These calculated values have been blurred a little, so none is exact.

Modelling vacancy-assisted diffusion of substitutional molybdenum on niobium sites in bcc Nb with approximate r2SCAN, one finds that the diffusional activation energy is 4.0 eV.
For the F interstitial at the interface between Si0.75Ge0.25 and the Si(001) substrate (at a coverage of 1.69 × 10¹⁴ atoms cm⁻²) (remark: the alloy is an ordered stand-in), the approximate r2SCAN partition energy in Si0.75Ge0.25 relative to Si is about -0.07 eV.
The approximate r2SCAN prediction for the partitioning energy (bulk Ge minus bulk Si) of indium substituted for germanium or silicon at the interface of Ge grown on Si(111) (at a coverage of 1.95 × 10¹⁴ atoms cm⁻²) is about -0.5 eV.
Here the binding energy of the complex for neutral defects (> 0 is attractive) for Bi on Ge's site next to interstitial O in diamond-cubic Ge (Fd-3m) is given by approximate HSE06 as about -0.2 eV.
The approximate r2SCAN binding energy of the complex for Ta_Hf′′′′ + Zr_Hf^× → (Ta_Hf–Zr_Hf)′′′′ (> 0 is attractive) for the zirconium–tantalum complex (Zr_Hf–Ta_Hf) in HfO2 (Pca2_1, #29) (remark: some electrons of Ta_Hf–Zr_Hf(-4) may be the host's own; some electrons of Ta_Hf(-4) may be the host's own) is 0.27 eV.
